Output of a DFT surrogate for real and hypothetical materials (not calculations).

[ML-r²SCAN] yttrium iron carbide (YFeC₂) (Amm2): room-temperature resistivity = 78 μΩ·cm
[ML-r²SCAN] ZrCr₂/InGaAs₂(110) metal-semiconductor junction: interface energy per unit area = 0.0 J/m^2
[ML-r2SCAN+U and HSE06] Ba₃PO₂N₂H (Pnma): electronic contribution to the dielectric constant = 4.0
[ML-r2SCAN+U] Li3Mn2TaO6 (Fddd): estimated band gap = 3.0 eV
[ML-r²SCAN] interface between Ta₃Y and HfO₂ (remark: a learned potential made the glass): unrelaxed work of adhesion = 3.3 J/m^2
[ML-r²SCAN] YGa₆/AlGaAs₂(001) metal-semiconductor junction: interface energy per unit area = 0.1 J/m^2
[ML-r²SCAN] calcium bismuth fluoride (Ca₂BiF₇) (Cmmm): estimated band gap = 5.4 eV
[ML-r2SCAN+rVV10] interface between Sb(0001) and α-MoB-structured MoB(110) (remark: this method failed a lab check): work of interfacial separation per unit area = 1.3 J/m^2
[ML-r²SCAN] Pb₃Ga₄₈In₂Cd₂₃Ba₂ (P3m1): estimated band gap = 0.0 eV
[ML-r2SCAN+rVV10] interface between Pd(111) and Al₂O₃(0001) (corundum type) (remark: this method failed a lab check): work of interfacial separation per unit area = 1.3 J/m^2
[ML-r2SCAN+rVV10] amorphous Te34Si66 (remark: a learned potential made the glass): modulus of elasticity = 45 GPa
[ML-PBEsol] Pu6O (Fddd), (010) surface: work function φ = 3.1 eV
[ML-r²SCAN] Ca-Rh-Zn compound Ca₃Rh₃Zn₈ (Immm), neutral vacancy on the Zn sublattice (V_Zn), under zinc-rich conditions: defect formation enthalpy ΔH_f = 1.1 eV
[ML-r²SCAN] amorphous Zr79Ta16Si5 oxide (remark: a learned potential made the glass): static dielectric constant ε_0 = 22
[ML-r2SCAN+rVV10] barium nitride (Ba₅N₃) (R3̄m): formation energy = -0.6 eV per atom
[ML-r²SCAN] InSc₃Na₄Si₈O₂₄ (P2): estimated band gap = 5.4 eV